# Output of a DFT surrogate (not calculations)

ML-DFT (r2SCAN) predicts that Ca3PtBi4 (Immm) has a mean interband ε″ (800–2500 nm) of 22.9.